Estimated by a model fitted to DFT

Compound & Symmetry & System & Functional & Migration barrier [eV] \\
\hline
zirconium(IV) silicate & I4$_{1}$/amd & migration of the Pd interstitial, zircon-type, q=+3 & surrogate r²SCAN & 0.86 \\
Ga2O3 & C2/m & Pt migration by the interstitial mechanism, β-phase, charge +1 & estimated r²SCAN & 0.6 \\
aluminium nitride & - & migration of the Si interstitial, q=-2 & estimated r²SCAN & 1.41 \\
indium monophosphide & - & migration of the Sc interstitial, q=+3 & ML-r²SCAN & 1.65 \\
zinc telluride & - & migration of the Al interstitial, q=+3 & ML-r²SCAN & 1.05 \\
Sc2O3 & Ia-3 & Co migration by the interstitial mechanism, bixbyite, charge +3 & ML-estimated r²SCAN & 2.08 \\
elemental silicon & - & migration of the Ga interstitial, q=-1 & ML-predicted HSE06 & 0.94 \\
gallium(III) antimonide & - & migration of the Hf interstitial, q=+2 & ML-HSE06 & 1.5 \\
zinc monosulfide & F$\bar{4}$3m & migration of the Ta interstitial, zinc-blende, q=+2 & ML-estimated r²SCAN & 1.28 \\
zirconium(III) nitride & Fm$\bar{3}$m & V$_\text{Zr}$-mediated Sn$_\text{Zr}$ diffusion, rock-salt & ML-r²SCAN & 3.76 \\
carbon & Fd$\bar{3}$m & V$_\text{C}$-mediated Re$_\text{C}$ diffusion, diamond-cubic, q=+1 & surrogate HSE06 & 8.42 \\
LaAlO3 & R-3c & Au migration by the interstitial mechanism, rhombohedral, charge -1 & surrogate HSE06 & 1.12 \\
columbium & - & V$_\text{Nb}$-mediated Bi$_\text{Nb}$ diffusion & ML-predicted r²SCAN & 1.14 \\
aluminum(III) oxide & R$\bar{3}$c & V$_\text{Al}$-mediated Sb$_\text{Al}$ diffusion, corundum, q=-1 & ML-estimated r²SCAN & 2.59 \\
germanium & - & V$_\text{Ge}$-mediated C$_\text{Ge}$ diffusion, q=-1 & surrogate r²SCAN & 2.07 \\
beryllium monoxide & P6$_{3}$mc & V$_\text{Be}$-mediated W$_\text{Be}$ diffusion, wurtzite, q=-2 & estimated r²SCAN & 2.5 \\